Machine-learning estimates, not calculations

[ML-predicted r2SCAN+rVV10] orthorhombic SnS(100)/trigonal La2O3(01-11) stack: work of separation = 0.56 J/m²
[ML-predicted r2SCAN+rVV10] cubic LuRh2(110)/cubic CdTe(110) stack (remark: this method failed a lab check: work of separation): work of separation = 1.83 J/m²
[ML-predicted r2SCAN+rVV10] hexagonal Ti2GaC(0001)/orthorhombic PtSi(100) stack: work of separation = 4.48 J/m²
[ML-predicted r2SCAN+rVV10] P6/mmm MgB2(10-10) on Pm-3m TmTl(111): work of separation = 2.88 J/m²
[ML-predicted r2SCAN+rVV10] P63/mmc NiSb(0001) on I4/mmm VNi3(112): work of separation = 3.91 J/m²
[ML-predicted r2SCAN+rVV10] tetragonal Ir3Si(110)/tetragonal MoSi2(110) stack: work of separation = 5.16 J/m²
[ML-predicted r2SCAN+rVV10] NiAl(110) in contact with ZnO(11−20) (wurtzite type) (remark: this method failed a lab check: a work of adhesion's change between two substrates): work of separation = 1.52 J/m²
[ML-predicted r2SCAN+rVV10] Fm-3m Au(100) on Cmc21 Bi2SiO5(100) (remark: this method failed a lab check: work of separation): work of separation = 0.95 J/m²
[ML-predicted r2SCAN+rVV10] cubic BaF2(110)/hexagonal K3Bi(0001) stack: work of separation = 0.43 J/m²
[ML-predicted r2SCAN+rVV10] Tl(0001) in contact with ZrSi(111) (FeB type) (remark: this method has passed no lab check, and failed one on pairs that react): work of separation = 1.38 J/m²
[ML-predicted r2SCAN+rVV10] cubic FeCo(110)/rhombohedral Pt2Te3(0001) stack: work of separation = 1.66 J/m²
[ML-predicted r2SCAN+rVV10] body-centered cubic V(110)/CuAu-type NbIr(110) stack: work of separation = 5.77 J/m²
[ML-predicted r2SCAN+rVV10] α-Ga(111)/orthorhombic AlO2H(100) stack (remark: this method failed a lab check: work of separation): work of separation = 0.42 J/m²
[ML-predicted r2SCAN+rVV10] body-centered cubic Ta(110)/triclinic Ca2V2O7(101) stack (remark: this method failed a lab check: work of separation): work of separation = 1.57 J/m²
[ML-predicted r2SCAN+rVV10] Fm-3m Ir(111) on Cmcm ZrSi2(021): work of separation = 4.89 J/m²
[ML-predicted r2SCAN+rVV10] P2/c GdTaO4(010) on C2/c SrAl4O7(110): work of separation = 1.64 J/m²
[ML-predicted r2SCAN+rVV10] cubic Ge(110)/tetragonal ZnSiAs2(101) stack: work of separation = 1.37 J/m²
[ML-predicted r2SCAN+rVV10] Pm-3m MgPd(110) on P-4m2 Si3Ge(210) [diamond structure (310)] (remark: this method failed a lab check: work of separation): work of separation = 2.24 J/m²
[ML-predicted r2SCAN+rVV10] cubic LuMg(111)/hexagonal close-packed Os(0001) stack: work of separation = 3.61 J/m²
[ML-predicted r2SCAN+rVV10] Pm-3m MgPd(110) on Pnnm CaBr2(010) (remark: this method failed a lab check: work of separation): work of separation = 0.47 J/m²
[ML-predicted r2SCAN+rVV10] Ce(001) in contact with HfSi2(111) (C49 type) (remark: this method has passed no lab check, and failed one on pairs that react): work of separation = 3.02 J/m²
[ML-predicted r2SCAN+rVV10] CsCl-type ErMg(100)/WC-type ZrTe(11-20) stack: work of separation = 2.04 J/m²
[ML-predicted r2SCAN+rVV10] Sc(0001) in contact with Ti2N(111) (anti-rutile type) (remark: this method has passed no lab check, and failed one on pairs that react): work of separation = 3.01 J/m²
[ML-predicted r2SCAN+rVV10] hexagonal Cr2AlC(0001)/cubic GaSb(110) stack (remark: this method failed a lab check: work of separation): work of separation = 2.82 J/m²
[ML-predicted r2SCAN+rVV10] FeB-type ZrGe(110)/orthorhombic CaSnO3(100) stack (remark: this method failed a lab check: work of separation): work of separation = 2.35 J/m²
[ML-predicted r2SCAN+rVV10] cubic TaN(100)/orthorhombic K2PtS2(001) stack (remark: this method failed a lab check: work of separation): work of separation = 0.53 J/m²
[ML-predicted r2SCAN+rVV10] Fd-3m SrPd2(110) on Fm-3m ErAs(100): work of separation = 1.86 J/m²
[ML-predicted r2SCAN+rVV10] tetragonal WSi2(001)/orthorhombic CuSe2(010) stack: work of separation = 1.42 J/m²
[ML-predicted r2SCAN+rVV10] orthorhombic Ti6Ge5(010)/cubic TiIr3(110) stack: work of separation = 5.53 J/m²
[ML-predicted r2SCAN+rVV10] Al(001) in contact with Al-terminated Ti2AlN(0001) (211 MAX type) (remark: this method has passed no lab check, and failed one on pairs that react): work of separation = 2.26 J/m²
[ML-predicted r2SCAN+rVV10] monoclinic MoTe2(001)/trigonal HfTe2(0001) stack: work of separation = 0.28 J/m²
[ML-predicted r2SCAN+rVV10] orthorhombic SrSn(111)/cubic AlP(110) stack (remark: this method failed a lab check: work of separation): work of separation = 1.04 J/m²